Estimated by a model fitted to DFT

At the ML-estimated HSE06 level, S in place of one C atom paired with a Cu atom at an interstitial site in 4H-SiC shows a binding energy (positive if they attract) (Fermi level at the conduction band's bottom) of 0.8 eV.
According to estimated HSE06, one Cd atom in place of a host Hf atom next to interstitial K in polar orthorhombic HfO2 (remark: shallow levels aren't counted) has a thermodynamic -1/-3 level above the valence band of 5.91 eV.